Machine-learning estimates, not calculations

C (Fd-3m), complex of Al at a C site and Cl at a C site by ML-predicted HSE06 => neutral complex dissociation energy 5.12 eV
α-Al2O3, Li on the Al site beside an As_Al substitution by surrogate HSE06 => binding energy (positive if they attract) (As_Al(-2) + Li_Al(-2) → As_Al–Li_Al(-4)) -1.35 eV
HfZrO4 (Pc), one Ta atom in place of a host Zr atom immediately neighbouring an empty O lattice site, an ordered alloy by ML-HSE06 => binding energy when E_F lies at mid-gap -0.09 eV
cubic BN, Sc-on-B substitution directly beside one Cl atom in place of a host N atom by ML-HSE06 => binding energy for E_F pinned at the valence band's top 0.3 eV
NiSi (Pnma), Ag hopping via vacancies, orthorhombic, on Si's site, paired with a vacancy of Si by ML-r2SCAN => energy barrier for diffusion (excluding formation) 1.8 eV
GaN (P63mc), Nb migration by the vacancy mechanism, wurtzite, on Ga's site, paired with a vacancy of Ga, charge -2 by ML-estimated r2SCAN => migration energy 2.56 eV
wurtzite AlN (No. 186), vanadium interstitial adjacent to titanium on the aluminum site by surrogate HSE06 => binding energy (positive if they attract) (Ti_Al(+1) + vanadium_i(+1) → Ti_Al–vanadium_i(+2)) 0.07 eV
Si2N2O, Ru on interstitial sites carrying total charge 0, orthorhombic by surrogate r2SCAN => diffusion barrier 0.73 eV
beta-Ga2O3, Mo atom occupying a Ga site paired with Mo replacing a Ga atom by surrogate HSE06 => binding energy (attraction positive) for Mo_Ga(+2) + Mo_Ga(+2) → Mo_Ga–Mo_Ga(+4) -1.2 eV
SiC (F-43m), +3 state of interstitial Mo atoms, 3C by ML-r2SCAN => long-range migration barrier 2.66 eV
zinc-blende AlAs, N atom at an interstitial site beside a F interstitial by ML-estimated HSE06 (remark: shallow levels aren't counted) => transition level for 0/-1 relative to the VBM 1.21 eV
HfO2 (Pca21), Be on the Hf site paired with In on the Hf site by ML-HSE06 => charge-neutral pair binding energy 1.26 eV
ZB GaAs, interstitial H with substitutional Be on the Ga site as its nearest neighbour by surrogate HSE06 => binding energy with the Fermi level at the valence band's top 0.74 eV
wurtzite BeO, W_Be–V_Be complex with charge -1 by ML-r2SCAN => migration enthalpy 2.58 eV
InP (F-43m), Y interstitial in charge state +3, zinc-blende by ML-estimated r2SCAN => migration barrier 1.45 eV
tetragonal SrTiO3 (I4/mcm), substitutional Mo on the Ti site directly beside Ge on the Ti sublattice by ML-predicted HSE06 (remark: shallow levels aren't counted) => transition level for +1/0 relative to the VBM 3.1 eV